| Compound | Symmetry | System | Method | c-axis lattice thermal conductivity [W/mK] |
|---|---|---|---|---|
| BaAl4Fe2O10 | #36 | at 300 K | ML-r2SCAN+U | 3.8 |
| SrBiNbO6 | #163 | at 300 K | ML-r2SCAN | 1.94 |
| Na2CuAsS4 | C2 | at 300 K | ML-r2SCAN+rVV10 | 0.68 |
| orthorhombic perovskite ScYO3 | - | at 300 K | ML-r2SCAN+rVV10 | 3.8 |
| SrB5O7F3 | #36 | at 300 K | ML-r2SCAN | 1.56 |
| Hg2LaSbO6 | #11 | at 300 K | ML-r2SCAN+U | 2.48 |
| C2Br2F4 | #14 | at 300 K | ML-r2SCAN | 0.97 |
| AmNbO4 | #15 | at 300 K | ML-r2SCAN+U | 4.8 |
| LiCrW2O8 | #15 | at 300 K | ML-r2SCAN+U | 6.8 |
| Sr2Hf3S8 | #12 | at 300 K | ML-r2SCAN | 4.1 |
| GdTeF | #129 | at 300 K | ML-r2SCAN | 2.17 |
| Li2CaP2O7 | #74 | at 300 K | ML-r2SCAN | 2.86 |
| NaSiPO4 | #14 | at 300 K | ML-r2SCAN+U | 2.15 |
| Sr2FeGe2O7 | #113 | at 300 K | ML-r2SCAN+U | 0.95 |
| Rb2Te3 | #36 | at 300 K | ML-r2SCAN+rVV10 | 0.58 |
| TiNi2Sn2PtO10 | Pmmn | at 300 K | ML-r2SCAN+U | 13.6 |
| CaCd2P2 | #164 | at 300 K | ML-r2SCAN | 2.96 |
| Ca2SrSi6O12N2 | #147 | at 300 K | ML-r2SCAN | 1.83 |
| Li3NpS4 | #81 | at 300 K | ML-r2SCAN | 2.03 |
| Rb3Au3Bi2 | #166 | at 300 K | ML-r2SCAN+rVV10 | 0.348 |
| Ca2BeTiO6 | #148 | at 300 K | ML-r2SCAN+U | 2.96 |
| BeV2Zn2O8 | #2 | at 300 K | ML-r2SCAN | 3.7 |
| KNpS3 | #148 | at 300 K | ML-r2SCAN | 1.05 |
| In2HfO5 | #125 | at 300 K | ML-r2SCAN | 2.27 |